Predictions of a model fitted to DFT for materials that may not exist (not simulated directly)

We ran ML-DFT (r2SCAN) on the (001) surface plane of CsY$_{14}$Ge$_{12}$Te$_{2}$ [Immm] and found that its surface energy is 0.15 J/m2.

When Sc$_{3}$MnIn$_{2}$Fe$_{3}$ [C2/m] is calculated with ML-DFT (r2SCAN), the estimated band gap is 0.00 eV.

When CeHf$_{7}$O$_{16}$ [P-1] (300 K) is calculated with ML-r²SCAN+U, the isotopically pure lattice thermal conductivity is 5.4 W/(m K).

We ran ML-r²SCAN+rVV10 on amorphous Si-C-B-H (29 at.% C, 26 at.% B and 7 at.% H, balance Si, 2.402 g/cc) (remark: a learned potential made the glass) and found that its formation energy is 0.23 eV/atom.